Properties predicted by machine learning for materials that may not exist (not first-principles results):

1. Mn2Rh5Sn (Pbam), (100) surface: ML-r2SCAN+rVV10 electron work function 4.45 eV
2. CrSnO₂(101̄1) (P6₃/mmc, No. 194): ML-r2SCAN+U electron work function 4.15 eV